Approximate values from a learned model (not first-principles results).

Sr₂Nb₂O₇(010) grown on InBr(110) by ML-r²SCAN+rVV10 (remark: this method failed a lab check) -> work of separation (WoS) 0.43 J m⁻²
C12H10Pt2S2 (P21/c) by ML-r²SCAN+rVV10 -> effective mass of electrons 2.36 m0
indium (I4₁/amd, tetragonal), La as a dilute alloying solute by ML-r²SCAN -> solution energy relative to the elemental solute -1.77 eV
RhPt₂As₃ (rhodium platinum arsenide) (P6₃/mmc, hexagonal) by ML-r²SCAN -> K0 168 GPa